Estimated by a model fitted to DFT

With estimated r²SCAN+rVV10, we obtain for monoclinic HfO2(10-1) grown on KZnF3(110) a work of separation of 1.7 J/m². With estimated r²SCAN+rVV10, we obtain for NiS(10-11) grown on Ba4Ta2O9(10-12) (remark: this method failed a lab check: work of separation) a work of separation of 0.8 J/m². Calculations on BaSrTi2O6(110) [perovskite (100)] grown on AlAs(110) with estimated r²SCAN+rVV10 yield a work of separation of 1 J/m². Calculations on Zn2SnO4(001) [spinel (100)] grown on NaRhO2(10-14) with estimated r²SCAN+rVV10 yield a work of separation of 2.4 J/m². Calculations on Pd3Te2(010) grown on AlInAs2(100) [zincblende (110)] with estimated r²SCAN+rVV10 (remark: this method failed a lab check: work of separation) yield a work of separation of 1.1 J/m². With estimated r²SCAN+rVV10, we obtain for Fd-3m NdMg2(110) on Fm-3m RbBr(110) (remark: this method failed a lab check: work of separation) a work of separation of 0.5 J/m². Calculations on Os(0001) deposited on YVO4(100) with estimated r²SCAN+rVV10 (remark: this method failed a lab check: a work of adhesion's change between two substrates) yield a work of separation of 1.1 J/m². With estimated r²SCAN+rVV10, we obtain for LiTl(110) grown on rhombohedral Al2O3(01-12) (remark: this method failed a lab check: work of separation) a work of separation of 1.2 J/m². Calculations on Ti2N(110) grown on SrGa2Te4(110) with estimated r²SCAN+rVV10 (remark: this method failed a lab check: work of separation) yield a work of separation of 2.7 J/m². Calculations on P213 CoSi(110) on I-42m Cu2CdSiTe4(110) with estimated r²SCAN+rVV10 (remark: this method failed a lab check: work of separation) yield a work of separation of 1.4 J/m². With estimated r²SCAN+rVV10, we obtain for Pb3O4(110) grown on SrGd2O4(100) a work of separation of 1.1 J/m². Calculations on MoP(10-10) grown on Ni3Si(110) with estimated r²SCAN+rVV10 yield a work of separation of 4.1 J/m².